Estimates from a network trained on simulations (not calculations)

Q: What does ML-DFT-r2SCAN give for amorphous yttrium phosphorus hafnium oxide (Y0.53P0.35Hf0.12O1.91) (remark: a learned potential made the glass)?
A: The static dielectric constant is 12.

Task: estimate the ML-r2SCAN+rVV10 with HSE06 band edges result for Fm-3m ThP(100) on Fd-3m C(111) (remark: this method failed a lab check).
Answer: φBn 4.2 eV

Task: estimate the ML-DFT-r2SCAN result for neutral V_C in Ti2B2C in #194 (C-rich chemical potentials).
Answer: energy of formation 2.2 eV

Task: estimate the ML-DFT-r2SCAN result for a film of crystalline NbZrN2 on a-ZrO2 (remark: a learned potential made the glass).
Answer: unrelaxed Wad 2.4 J m-2

Task: estimate the ML-DFT-r2SCAN result for a dilute Ti solute in Ni in Fm-3m.
Answer: heat of solution with respect to the pure elemental solute -1.5 eV

Q: What does ML-DFT-r2SCAN give for a dilute Rh impurity in Pd?
A: The heat of solution with respect to the pure elemental solute is 0.2 eV.

Task: estimate the ML model of a dielectric-dependent hybrid with spin–orbit coupling result for β-Al0.75In0.25GaO3/β-Al1.5In0.5O3, coherently strained to (010)-oriented β-Al1.25Ga0.75O3 (remark: this method failed a lab check).
Answer: conduction-band offset (β-Al1.5In0.5O3 minus β-Al0.75In0.25GaO3) 0.3 eV

Task: estimate the ML-HSE06 with spin–orbit coupling result for GaAs/Si0.28125Ge0.59375Sn0.125, coherently strained to (110)-oriented GaAs (remark: this method failed a lab check).
Answer: valence-band offset (GaAs minus Si0.28125Ge0.59375Sn0.125) -0.6 eV